Values estimated by a neural network for possibly hypothetical materials (not first-principles results).

Y2Zr5In3N5 (P-3m1); ML-r²SCAN; plasma frequency: 3.3 eV